Every entry in this file is a machine-learned estimate of what the listed functional would return, not a calculated or measured result. Some random noise has been added.

Entry for a pair of adjacent defects in rock-salt MgO comprising the Pt_i defect and P occupying one O site: ML-estimated HSE06 defect-pair binding energy (all species neutral, positive for attraction) = about 5.0 eV.
System: Hf at an interstitial site adjacent to an extra N atom between lattice sites in GaN (P63mc); functional: ML-estimated HSE06; binding energy (cost of moving the two defects far apart, all species neutral): 3.7 eV.
Next is Si substituting for O in the first coordination shell of S at an interstitial site in Y2O3 (Ia-3), where ML-estimated HSE06 puts the binding energy (drop in energy from two distant neutral defects to one neutral pair) at 3.0 eV.
Here the defect-defect binding energy for interstitial Nb adjacent to one S atom in place of a host O atom in rutile GeO2 (remark: all defects neutral) is given by ML-estimated HSE06 as 0.6 eV.
The ML-estimated HSE06 functional places the pair dissociation energy (energy needed to split the neutral pair into isolated neutral defects) for the Al-on-Sr substitution directly beside substitutional Cu on the Sr site in tetragonal SrTiO3 at 3.11 eV.
Method: ML-estimated HSE06; property: binding energy (neutral pair relative to its separate neutral parts, positive if bound); structure: the 1NN complex of Au at an interstitial site with interstitial Cu in zinc-blende ZnTe; value: 1.3 eV.
Question: For the As_S substitutional defect paired with N occupying one S site at nearest-neighbour distance in bulk 2H-WS2, what is the binding energy (drop in energy from two distant neutral defects to one neutral pair) in ML-estimated HSE06? Answer: 0.7 eV.
For the Te-on-Se substitution with the B_W substitutional defect as its nearest neighbour in monolayer WSe2, the pair binding strength (energy by which the neutral pair lies below its separate neutral constituents) at the ML-estimated HSE06 level of theory is about 1.0 eV.
What does ML-estimated HSE06 give for the neutral complex binding energy of the first-neighbour pair formed by interstitial Ag and substitutional As on the O site in LaAlO3? 3.8 eV.
The binding energy (separated minus paired, all defects neutral) that ML-estimated HSE06 assigns to TiO2 (I41/amd) with Zr on the Ti sublattice sitting right next to substitutional Nb on the Ti site is 0.59 eV.
For Te at a site normally held by O immediately neighbouring an interstitial Ru atom in GeO2 (P3121), the pair binding energy (energy of the isolated neutral defects minus that of the neutral pair) at the ML-estimated HSE06 level of theory is about -0.1 eV.
Based on ML-estimated HSE06, the defect-defect binding energy for C occupying one Ca site as a nearest neighbour of a single Pd atom replacing Ca in CaF2 (remark: all defects neutral) is estimated at 1.7 eV.
ML-estimated HSE06 puts the pair binding energy (neutral charge states, negative if unbound) for substitutional H on the N site next to As occupying one N site in β-Si3N4 at about 1.20 eV.
Next is the 1NN complex of a single Te atom replacing S with C at a site normally held by S in monolayer WS2, where ML-estimated HSE06 puts the defect binding energy (pair and separate parts all uncharged, positive means bound) at about 1.1 eV.
If you need the pairing energy (isolated neutral defects minus neutral pair, positive if bound) for a vacancy on the O sublattice in the first coordination shell of Cl occupying one O site in cuprite Cu2O, ML-estimated HSE06 gives 0.5 eV.
For a single vanadium adatom paired with an extra Au atom on the monolayer at nearest-neighbour distance in monolayer MoSe2, we find the ML-estimated HSE06 binding energy (neutral pair relative to its separate neutral parts, positive if bound) to be about 1.50 eV.
